Surrogate-model predictions

tetragonal SrTiO3 (I4/mcm), substitutional Y on the Sr sublattice beside Hf in place of one Sr atom / surrogate HSE06 / binding energy at E_F = the conduction band's bottom -0.1 eV
monoclinic ZrO2 (P21/c), single Cu atom replacing Zr adjacent to a single F interstitial / surrogate HSE06 (remark: shallow levels aren't counted) / +1/0 level, VBM-referenced 0.31 eV
β-Si3N4, Al on Si's site next to interstitial O / surrogate HSE06 / binding energy of the -1 complex 0.37 eV
cubic Sc2O3 (Ia-3), complex of a Zr_Sc substitution and interstitial Be / estimated HSE06 / binding energy of the +3 complex -0.47 eV